A fitted model's guesses:

We ran ML-DFT (r2SCAN) on ordered Na₀.₅Li₀.₅PO₃ in C2/c, no. 15 and found that its electron effective mass is 0.55 m_e.